Every entry in this file is a machine-learned estimate of what the listed functional would return, not a calculated or measured result. Some random noise has been added.

Note on Zr occupying one Si site and Ni at a site normally held by Si on neighbouring sites in SiGe, ordered as zinc blende (the real alloy is random): neutral-state binding energy with ML-HSE06 is 0.8 eV.
If you need the binding energy (separated minus paired, all defects neutral) for As substituting for Si with one Ag atom in place of a host Ge atom as its nearest neighbour in SiGe (F-43m), ML-HSE06 gives 1.8 eV.
The ML-HSE06 neutral-pair binding energy for a defect pair in SiGe with an interstitial Al atom next to Na substituting for Ge is 5.0 eV.
The ML-HSE06 data give the defect-pair binding energy (all species neutral, positive for attraction) for the Si vacancy and the Zn-on-Si substitution on neighbouring sites in SiGe as 1.3 eV.
[ML-HSE06] The binding energy (drop in energy from two distant neutral defects to one neutral pair) for substitutional Pd paired with the Al-on-Ge substitution at nearest-neighbour distance in germanium is 0.44 eV.
Entry for a pair of adjacent defects in Si (Fd-3m) comprising an extra Sc atom between lattice sites and Pt substituting for Si: ML-HSE06 defect-pair binding energy (all species neutral, positive for attraction) = about 1.8 eV.
For a system consisting of an extra Na atom between lattice sites added to the Se4V cluster in silicon (remark: all defects neutral), the ML-HSE06 interstitial-to-cluster binding energy is 1.8 eV.
Evaluating the interstitial trapping energy for the defect in Ge made by adding the C_i defect to the dopant-decorated vacancy Sn2V (remark: all defects neutral) with ML-HSE06 gives 4.3 eV.
ML-HSE06 | Si (Fd-3m) containing Ni at an interstitial site attached to the dopant-decorated vacancy B4V (remark: all defects neutral) | stepwise interstitial binding energy | 1.45 eV
